Surrogate-model predictions for real and hypothetical materials (not first-principles results)

Within ML-r²SCAN, the interface between crystalline Ti3Nb and amorphous HfO2, with 7 O/nm² at the interface (remark: a learned potential made the glass) is found to have an unrelaxed work of adhesion of 3.44 J m-2.
Within ML-r²SCAN, amorphous Fe95B4C1 (remark: a learned potential made the glass; the modulus is about 15% above a fully relaxed glass's) is found to have a tensile modulus of 149 GPa.
Within ML-r2SCAN, from the Fermi surface, HfSi (space group Pnma) is found to have an average plasma frequency of 2.92 eV.
Within ML-r2SCAN+rVV10, the (102) surface of Al2Zn3In4Ge3P12 (space group I-4) is found to have a surface energy γ of 0.99 J m-2.
Mg2HgAsSe3S (space group Cm) was studied in ML-r²SCAN, where its ε∞ (r2SCAN) equals 6.95.
AgIn2Al2Sb3Se2 (space group I-4m2) was studied in ML-r2SCAN+rVV10, where its G-modulus equals 20.4 GPa.
cubic AgSbF6 (100)/cubic GaAs (100) was studied in ML-r2SCAN+rVV10 with HSE06 band edges, where its valence band offset of AgSbF6 with respect to GaAs equals -3.06 eV.
Within ML-r2SCAN+rVV10, (La2O3)0.193(HfO2)0.373(ZrO2)0.293(Nb2O5)0.14 glass (remark: a learned potential made the glass) is found to have a formation energy of -3.56 eV atom⁻¹.
Li_Mg in cubic magnesium phosphide was studied in ML-r2SCAN with HSE06 band edges (remark: further charges may be stable), where its E(-1/0) - E_VBM equals 0.37 eV.
Within ML-HSE, Ac3Y2Al5O15 (space group Pbcn) is found to have a predicted E_gap of 5.99 eV.
Cs2Li2Nd2SiPbS8 (space group I-42m) was studied in ML-r²SCAN, where its electron effective mass m* equals 0.92 m0.
Ti4V7ReO28 (space group R3) was studied in ML-r²SCAN, where its electron effective mass m* equals 2.75 m0.
Hg in the Au matrix (T = 900 K) was studied in ML-r²SCAN, where its free energy of grain boundary segregation equals -0.25 eV.
The (0001) surface of Sn2Dy8Ge6Te24(Te2) (space group P-3) was studied in ML-r²SCAN (remark: 4f levels left out), where its IP equals 5.61 eV.
Within ML-r²SCAN, LiMgTiSbO6 (space group P-1) (remark: without LO-TO splitting) is found to have a highest-frequency Γ mode without LO–TO splitting of 776 cm^-1.
Within ML-r²SCAN, the (0001) surface of Hf3CuTe8 (space group P-3m1) is found to have a surface energy γ of 0.05 J m-2.